ML estimates for real and hypothetical materials:

Calculations on Ca2PtGe (space group P21/m) with ML-DFT (r2SCAN) yield a plasma frequency of 2.4 eV.
With ML-r2SCAN+U, we obtain for Ni3(O2)4 (space group R-3) a plasma frequency of 1.9 eV.
Calculations on Ba<sub>2</sub>BiSn<sub>6</sub> (space group #164) with ML-DFT (r2SCAN) yield a plasma frequency of 4.3 eV.
With ML-DFT (r2SCAN), we obtain for Ga<sub>2</sub>OSSr<sub>8</sub> (space group #31) a plasma frequency of 1.4 eV.
Calculations on In<sub>2</sub>Pd<sub>2</sub>Pt<sub>2</sub>Sn<sub>9</sub>Zn<sub>9</sub> (space group #156) with ML-DFT (r2SCAN) yield a plasma frequency of 5.2 eV.
With ML-DFT (r2SCAN), we obtain for Zr2SnC (space group R3m) a plasma frequency of 4.8 eV.
With ML-DFT (r2SCAN), we obtain for Ru<sub>5</sub>SiV<sub>2</sub> (space group #55) a plasma frequency of 2.9 eV.
Calculations on Gd3Al2Tl5Pd5 (space group P-62m) with ML-DFT (r2SCAN) yield a plasma frequency of 3.3 eV.
Calculations on Co<sub>2</sub>MnPd<sub>9</sub> (space group #123) with ML-DFT (r2SCAN) yield a plasma frequency of 5.2 eV.
With ML-DFT (r2SCAN), we obtain for Mo<sub>3</sub>Pd<sub>8</sub>Pt<sub>27</sub>V<sub>4</sub> (space group #12) a plasma frequency of 2.8 eV.
With ML-DFT (r2SCAN), we obtain for Fe2CoB (space group Cmcm) a plasma frequency of 4.5 eV.
Calculations on Ga<sub>4</sub>La<sub>5</sub>Zn (space group #123) with ML-DFT (r2SCAN) yield a plasma frequency of 3.2 eV.